Estimated by a model fitted to DFT

cubic YPt3 (110)/cubic Ag (110) junction
functional: ML-predicted r2SCAN+rVV10
work of separation W_sep: 3.57 J m⁻²

cubic HfRu (111)/cubic VIr3 (111) junction
functional: ML-predicted r2SCAN+rVV10
work of separation W_sep: 4.75 J m⁻²

Pm-3m RuAl(110) on P42/mnm CoGa3(111)
functional: ML-predicted r2SCAN+rVV10
work of separation W_sep: 3.2 J m⁻²

cubic Nb3Te (111)/W (111) [Pm-3n] junction
functional: ML-predicted r2SCAN+rVV10
work of separation W_sep: 5.83 J m⁻²